A fitted model's guesses (not simulated directly).

the junction between AlxGa1−xN (x = 0.375) and In0.3125Al0.3125Ga0.375N on a (0001) InN substrate was studied in ML-HSE06+SOC (remark: this method failed a lab check), where its hole barrier from the first layer into the second layer equals -0.07 eV.
the junction between CdxMg1−xS (x = 0.875) and AlxGa1−xP (x = 0.25) on a (110) Al0.9375Ga0.0625P substrate was studied in ML-HSE06+SOC (remark: this method failed a lab check), where its hole barrier from the first layer into the second layer equals -0.75 eV.
Within ML-HSE06+SOC, the junction between InxGa1−xAs (x = 0.8125) and In0.625Al0.375As0.4375P0.5625 on a (001) GaSb substrate (remark: this method failed a lab check) is found to have a hole barrier from the first layer into the second layer of 0.22 eV.
the junction between Ge and In0.1875Al0.8125As0.25P0.625Sb0.125 on a (001) Si0.25Ge0.75 substrate was studied in ML-HSE06+SOC (remark: this method failed a lab check), where its hole barrier from the first layer into the second layer equals 1.03 eV.
Within ML-HSE06+SOC, the junction between In0.125Ga0.875As0.6875P0.3125 and Si0.4375Ge0.46875Sn0.09375 on a (001) GaAs substrate (remark: this method failed a lab check) is found to have a hole barrier from the first layer into the second layer of -0.43 eV.
Within ML-HSE06+SOC, the junction between GaAs and In0.5Al0.1875Ga0.3125P on a (001) In0.625Al0.375As substrate (remark: this method failed a lab check) is found to have a hole barrier from the first layer into the second layer of 0.52 eV.
Within ML-HSE06+SOC, the junction between Hg0.25Cd0.75Se0.0625Te0.9375 and InxGa1−xSb (x = 0.1875) on a (001) In0.875Al0.125As substrate (remark: this method failed a lab check) is found to have a hole barrier from the first layer into the second layer of -0.44 eV.
Within ML-HSE06+SOC, the junction between InxGa1−xAs (x = 0.625) and In0.125Al0.1875Ga0.6875As0.8125P0.1875 on a (110) GaAs substrate (remark: this method failed a lab check) is found to have a hole barrier from the first layer into the second layer of 0.43 eV.
Within ML-HSE06+SOC, the junction between In0.6875Ga0.3125As0.8125P0.1875 and Al0.3125Ga0.6875As0.75Sb0.25 on a (001) AlSb substrate (remark: this method failed a lab check) is found to have a hole barrier from the first layer into the second layer of -0.20 eV.
the junction between In0.5625Ga0.4375As0.125P0.875 and AlAs on a (001) AlAs0.625P0.375 substrate was studied in ML-HSE06+SOC (remark: this method failed a lab check), where its hole barrier from the first layer into the second layer equals 0.21 eV.
Al0.125Ga0.875As/MgS on InAs(001) was studied in ML-HSE06+SOC (remark: this method failed a lab check), where its hole barrier from the first layer into the second layer equals 2.26 eV.
the junction between GaAs1−xSbx (x = 0.5) and InP on a (001) ZnSe0.9375Te0.0625 substrate was studied in ML-HSE06+SOC (remark: this method failed a lab check), where its hole barrier from the first layer into the second layer equals 0.91 eV.
Within ML-HSE06+SOC, the junction between MgSe and GaAs1−xSbx (x = 0.9375) on a (110) GaAs0.1875Sb0.8125 substrate (remark: this method failed a lab check) is found to have a hole barrier from the first layer into the second layer of -2.46 eV.
the junction between Si1−xGex (x = 0.625) and Si on a (001) GaAs substrate was studied in ML-HSE06+SOC (remark: this method failed a lab check), where its hole barrier from the first layer into the second layer equals 0.33 eV.
Within ML-HSE06+SOC, the junction between In0.375Ga0.625As0.4375Sb0.5625 and GaSb on a (001) InP0.5625Sb0.4375 substrate (remark: this method failed a lab check) is found to have a hole barrier from the first layer into the second layer of -0.15 eV.
Within ML-HSE06+SOC, the junction between GaAs and In0.3125Al0.6875As0.375P0.625 on a (001) GaAs substrate (remark: this method failed a lab check) is found to have a hole barrier from the first layer into the second layer of 0.62 eV.
Within ML-HSE06+SOC, GaAs0.5625Sb0.4375/MgS0.9375Se0.0625 on ZnSe(110) (remark: this method failed a lab check) is found to have a hole barrier from the first layer into the second layer of 2.54 eV.
Within ML-HSE06+SOC, the junction between AlxGa1−xAs (x = 0.0625) and InxGa1−xAs (x = 0.4375) on a (001) AlAs0.5625P0.4375 substrate (remark: this method failed a lab check) is found to have a hole barrier from the first layer into the second layer of -0.21 eV.
Within ML-HSE06+SOC, the junction between CdTe and ZnxMg1−xTe (x = 0.25) on a (110) GaSb substrate (remark: this method failed a lab check) is found to have a hole barrier from the first layer into the second layer of 0.66 eV.
the junction between InxGa1−xSb (x = 0.125) and InxAl1−xAs (x = 0.8125) on a (001) InP substrate was studied in ML-HSE06+SOC (remark: this method failed a lab check), where its hole barrier from the first layer into the second layer equals 0.94 eV.
Within ML-HSE06+SOC, the junction between ZnxCd1−xTe (x = 0.3125) and CdxMg1−xTe (x = 0.125) on a (001) Hg0.625Zn0.375Te substrate (remark: this method failed a lab check) is found to have a hole barrier from the first layer into the second layer of 0.62 eV.
the junction between In0.8125Al0.1875As0.625P0.375 and In0.25Al0.625Ga0.125As on a (001) GaAs substrate was studied in ML-HSE06+SOC (remark: this method failed a lab check), where its hole barrier from the first layer into the second layer equals 0.20 eV.
In0.0625Al0.9375As0.25Sb0.75/In0.625Al0.375As0.625P0.375 on InP(001) was studied in ML-HSE06+SOC (remark: this method failed a lab check), where its hole barrier from the first layer into the second layer equals 0.65 eV.
Within ML-HSE06+SOC, the junction between InxGa1−xAs (x = 0.8125) and In0.25Al0.75As0.6875Sb0.3125 on a (110) InAs substrate (remark: this method failed a lab check) is found to have a hole barrier from the first layer into the second layer of -0.03 eV.
Within ML-HSE06+SOC, the junction between Si1−xGex (x = 0.3125) and Zn0.5Mg0.5S0.875Te0.125 on a (001) In0.125Ga0.875As substrate (remark: this method failed a lab check) is found to have a hole barrier from the first layer into the second layer of 1.40 eV.
Within ML-HSE06+SOC, the junction between In0.4375Ga0.5625As0.9375Sb0.0625 and InxAl1−xSb (x = 0.1875) on a (110) InAs substrate (remark: this method failed a lab check) is found to have a hole barrier from the first layer into the second layer of -0.20 eV.
the junction between In0.25Ga0.75As0.4375P0.5625 and Si1−xGex (x = 0.0625) on a (001) GaAs substrate was studied in ML-HSE06+SOC (remark: this method failed a lab check), where its hole barrier from the first layer into the second layer equals -0.13 eV.
the junction between GaSb and InxAl1−xAs (x = 0.875) on a (001) In0.25Al0.75Sb substrate was studied in ML-HSE06+SOC (remark: this method failed a lab check), where its hole barrier from the first layer into the second layer equals 0.52 eV.
Within ML-HSE06+SOC, the junction between In0.375Al0.5625Ga0.0625As and In0.875Ga0.125As0.3125P0.6875 on a (001) InAs substrate (remark: this method failed a lab check) is found to have a hole barrier from the first layer into the second layer of 0.03 eV.
Within ML-HSE06+SOC, the junction between In0.25Al0.4375Ga0.3125N and In0.0625Al0.1875Ga0.75N on a (10−10) ZnO substrate (remark: this method failed a lab check) is found to have a hole barrier from the first layer into the second layer of -0.07 eV.
Within ML-HSE06+SOC, the junction between AlAs1−xSbx (x = 0.375) and InxGa1−xAs (x = 0.125) on a (001) In0.625Al0.375P substrate (remark: this method failed a lab check) is found to have a hole barrier from the first layer into the second layer of 0.02 eV.
Within ML-HSE06+SOC, the junction between Ge1−xSnx (x = 0.125) and Si1−xGex (x = 0.6875) on a (001) Si substrate (remark: this method failed a lab check) is found to have a hole barrier from the first layer into the second layer of 0.59 eV.